{"compound": "LaMg2Ni9", "space_group": "R-3m", "system": "(10-11) surface", "method": "ML-DFT-r2SCAN", "WF [eV]": 3.31}